# Predictions of a model fitted to DFT for materials that may not exist

ML-r2SCAN meta-GGA run on Zr8O15 (space group P1), at 300 K finished: median τ of heat-carrying phonons = 7.3 ps
ML-r2SCAN meta-GGA run on PPt13PuTh (space group No. 12) finished: cohesive energy including spin-orbit coupling = 5.58 eV/atom
ML-r2SCAN meta-GGA run on MgInSn6 (space group P4/mmm) finished: opaque-surface solar absorptance α_sol = 12.5 %
ML-r2SCAN meta-GGA run on C19Li15 (space group No. 128) finished: D_calc = 1.65 g/cc